{"compound": "TaN contact to CdZnTe₂ (110)", "method": "ML-DFT-r2SCAN", "specific interfacial energy [J/m^2]": -0.25}